Machine-learning estimates, not calculations

Crystal  Space group  Case  Method  Pairing energy (positive means attraction) for Al_Hf[-] + Mn_i[2-] ⇌ (Al_Hf–Mn_i)[3-] [eV]
HfO2  Pca21  Al on Hf's site next to interstitial Mn  surrogate HSE  0.18